According to ML-r2SCAN meta-GGA, CeVB4 in Pbam has a lightness (L*) of 75.5. According to ML-r2SCAN with HSE06 band edges, a thulium dopant on a copper site in barium copper sulfide fluoride (BaCuSF) in P4/nmm (Δμ at the growth limit of lowest defect ΔHf) (remark: further charges may be stable) has a formation energy (charge 0, Fermi level at VBM) of 5.59 eV. According to ML-r2SCAN+rVV10 shifted to the HSE06 gap, C9H11FN2O5 in P21 has an α_dir(589 nm) of 0.0 per μm. According to ML-r2SCAN meta-GGA, Th2Pa2O9 in P-3m1 has a strongest IR peak position of 280 cm-1. At the ML-r2SCAN meta-GGA level, Ba8FeSn2 in C2/m shows a spin polarization at EF of 8 %. According to ML-r2SCAN+rVV10 shifted to the HSE06 gap, F16PbSn6 in C2/c has a direct optical absorption onset E_onset at 1 μm⁻¹ of 4.85 eV. At the ML-r2SCAN meta-GGA level, Al3MgNi in Pnma shows a shear wave velocity of 3.86 km/s. At the ML-r2SCAN+rVV10 and r2SCAN level, ordered Hg0.5Cd0.5Te in I-42d shows a single-crystal elastic constant C44 of 19.3 GPa.